trigonal SnK₂O₃ (space group P3, no. 143) by ML-r2SCAN+rVV10 => shear modulus 17 GPa
rhombohedral Ru₂Ca₃ (space group R3̄m, no. 166) by ML-r2SCAN+rVV10 => shear modulus 14 GPa
cubic Re₂WTa₃C (space group Fd3̄m, no. 227) by ML-r2SCAN meta-GGA => shear modulus 145 GPa
Sc3Ag9Ge4WO20 (space group Cc) by ML-r2SCAN meta-GGA => shear modulus 26 GPa